Output of a DFT surrogate for possibly hypothetical materials (not first-principles results):

formula	symmetry	system	functional	remark	result
melt-quenched amorphous lanthanum silicon oxynitride (La0.6Si0.4O1.457N0.162)	-	-	an ML model of a learned potential	-	mass density ρ_m 5.08 g/cm³
triclinic Hf3ZrO8	P-1	substitutional N on the O site (NO), in the growth limit that most favours this defect	ML-r2SCAN with HSE06 band edges	further charges may be stable	formation energy (E_F = E_g/2) 1.18 eV
WS2 monolayer on a Ti3C2Cl2 electrode	-	-	ML-r2SCAN+rVV10 with HSE06 band edges	this method failed a lab check	φ_Bn 0.83 eV
monoclinic Sb2AsS2	C2/m	C interstitial (C_i)	an ML model of the study of a defect (r2SCAN+rVV10, against HSE06's band edges)	further charges may be stable	defect formation energy (DFE) with E_F at the center of the band gap, under defect-favoring growth conditions 3.26 eV
Cr3Si/CdS(10-10) Schottky junction	-	-	ML-DFT (r2SCAN)	-	interfacial energy 1.77 J/m²
trigonal Mg2TeSe	P3m1	T = 300 K	ML-r2SCAN+rVV10	-	isotopically pure lattice thermal conductivity 12.0 W/m-K
orthorhombic K2Rb7Pu2Ti2Cl21	Ama2	-	ML-hybrid DFT (HSE06)	-	predicted band-gap energy 2.19 eV
trigonal Ga2InN3	P-3m1	(01-12) surface plane	ML-DFT (r2SCAN)	-	γ_surf 0.99 J/m²
hexagonal CdSe(0001)B/paraelectric BaAl2O4(0001) interface, coincidence cell 2	-	-	ML-r2SCAN+rVV10 with HSE06 band edges	-	ΔE_v (film relative to the substrate) 1.97 eV
trigonal Na3MgAs	P-3m1	-	ML-DFT (r2SCAN)	-	K_0 14.7 GPa
amorphous Zr0.8B0.2O1.63N0.18 deposited on GaP	-	-	ML-r2SCAN with hybrid band edges	a learned potential made the glass; this method failed a lab check	conduction-band offset ΔE_c (insulator minus the semiconductor) 0.93 eV
GaSe monolayer on a TiTe2 electrode	-	-	ML-r2SCAN+rVV10	-	unrelaxed work of separation W_sep 0.25 J/m²
monoclinic Sr2BiTaO6	P2_1/c	(100) surface plane	ML-DFT (r2SCAN)	-	E_ad of S using r²SCAN 0.11 eV
orthorhombic ZnAl2TiN4	Pmn2_1	-	ML-DFT (r2SCAN)	-	shear modulus of elasticity 92 GPa
K3AlSb2	C2/c	Sb vacancy	ML-DD-RSH-CAM	further charges may be stable	(+/0) donor level above the valence band 1.42 eV
CaSnO3/LaY0.25Al0.75O3 heterojunction (substrate: PbGeO3(001))	-	-	an ML model of a dielectric-dependent hybrid+SOC	this method failed a lab check	ΔE_v (first layer relative to the second layer) -0.78 eV
amorphous S70Ta15Y15 oxynitride with 12% N	-	-	ML-DFT (r2SCAN)	a learned potential made the glass	E_form -2.30 eV per atom
LiNiGa2	P4/mmm	-	ML-DFT (r2SCAN)	-	free-carrier plasma frequency 6.92 eV
orthorhombic BaCu2Se2	Pnma	substitutional Cl on the Se site (ClSe)	ML-r2SCAN with HSE06 band edges	further charges may be stable	(+/0) donor level above the valence band 1.65 eV
a-La0.67Ta0.33	-	-	ML-DFT (r2SCAN)	a learned potential made the glass	E_form 0.21 eV per atom
trigonal NiRuSbO6	P-31c	(11-24) surface plane, from the bulk band edges	ML-hybrid DFT (HSE06)	-	ionization potential 7.80 eV
Ta(110) on Ta2O5(100) (B-type pentoxide structure)	-	-	ML-r2SCAN+rVV10 with HSE06 band edges	-	φ_Bn 0.91 eV
rhombohedral Rb3NaP2O7	R-3m	-	ML-DFT (r2SCAN)	-	ΔH_f -2.46 eV per atom
I41/amd TiO2(101) on Cmc21 Si2N2O(010), fit 2	-	-	ML-r2SCAN+rVV10	this method failed a lab check	separation work 1.86 J/m²
monoclinic AgZn3InS5	C2/c	(11-2) surface plane	an ML model of the study of adsorption in HSE06 (starting from r2SCAN's structures)	-	HSE06 ΔE_ads(S) 0.82 eV
Be3Pb on amorphous HfSiO4	-	-	ML-DFT (r2SCAN)	a learned potential made the glass	unrelaxed work of separation 1.17 J/m²
hexagonal Ag3TaSe2S2	P6_3	-	ML-r2SCAN+rVV10	-	predicted band-gap energy 1.87 eV
monolayer HfSe2 on Ru(0001)	-	-	ML-r2SCAN+rVV10 with HSE06 band edges	this method failed a lab check	φ_Bn 0.26 eV
SrLaInO4	Pca21	(100) surface	ML-DFT (r2SCAN)	-	ionization potential 4.53 eV
monoclinic Ca2GaPaO6	C2/m	-	ML-hybrid DFT (HSE06)	-	predicted band-gap energy 5.17 eV
NiNSe	C2/m	-	ML-r2SCAN+U+rVV10	without LO-TO splitting	ω_max(Γ) 2528 cm^-1
cubic Nb6BiSb	Pm-3	(221) surface plane	ML-DFT (r2SCAN)	-	WF 3.80 eV